Estimates from a network trained on simulations (not calculations)

Task: estimate the ML-r2SCAN+rVV10 result for the Sc_S–S_Sc double antisite in Sc$_3$S$_2$ (space group I4/mmm) (charge: 0).
Answer: formation energy of a close antisite pair 5.55 eV

Q: What does ML-r2SCAN+rVV10 give for SrSb$_2$O$_2$ (space group I4/mmm)?
A: The incompressibility is 54 GPa.

Task: estimate the ML-r²SCAN result for CuZrGeO$_5$ (space group P2$_1$2$_1$2$_1$).
Answer: hole effective mass 13.7 mₑ

Task: estimate the ML-r2SCAN+rVV10 with HSE06 band edges result for Se on S's site in MoS3 (space group P21/c) (in the growth that favours it most) (remark: further charges may be stable).
Answer: formation energy with the Fermi level at midgap 0.07 eV

Q: What does ML-r2SCAN with HSE06 band edges give for Y on the Sn site (Y_Sn) in RaY₂SnO₅ (space group #127) (in the growth that favours it most) (remark: further charges may be stable)?
A: The formation energy with the Fermi level at midgap is 1.77 eV.

Q: What does ML-r²SCAN give for ordered Nb$_{0.5}$Ta$_{0.5}$B$_2$ (10-12) (space group P6/mmm)?
A: The work function is 4.43 eV.

Q: What does ML-HSE give for ordered Mg$_{0.5}$Hg$_{0.5}$O (11-26) (space group R-3m) (from the bulk band edges)?
A: The valence band maximum below the vacuum level is 6.90 eV.

Task: estimate the ML-r²SCAN result for the Cu_N–N_Cu double antisite in CuW$_{23}$N$_{48}$ (space group C222) (charge: 0).
Answer: formation energy of a close antisite pair 2.11 eV